Estimates, from a fitted model

compound | ML-estimated atomic volume [Å³]
F<sub>4</sub>O<sub>2</sub>V<sub>3</sub> | 11.08
Ca<sub>7</sub>Sm<sub>2</sub>Ge<sub>4</sub>Bi<sub>3</sub>O<sub>13</sub> | 17.56
Tb(FeO<sub>2</sub>)<sub>3</sub> | 11.60
VBrO<sub>2</sub>F<sub>4</sub> | 14.87
MnBrF6 | 14.96
Rb2PtN2 | 23.3
K<sub>3</sub>SrBiP<sub>4</sub>O<sub>14</sub> | 15.03
Y1.21Sc0.79CdS4 | 23.6